A fitted model's guesses for possibly hypothetical materials (not calculations).

Task: estimate the ML-r2SCAN+U result for BaMn(SO₄)₂ (R-3, rhombohedral) (at 300 K).
Answer: phonon frequency at which cumulative κ_lat reaches 50% of the total 54.5 cm-1

Task: estimate the ML-DFT-r2SCAN result for SnGeS (Pmn2₁, orthorhombic) (at 300 K).
Answer: phonon frequency at which cumulative κ_lat reaches 50% of the total 46.9 cm-1

Task: estimate the ML-r2SCAN+rVV10 result for Mg₂CaCdSe₄ (I-42m, tetragonal) (at 300 K).
Answer: phonon frequency at which cumulative κ_lat reaches 50% of the total 40.8 cm-1

Task: estimate the ML-DFT-r2SCAN result for GeH₂TeO₆ (P1, triclinic) (at 300 K).
Answer: phonon frequency at which cumulative κ_lat reaches 50% of the total 63.2 cm-1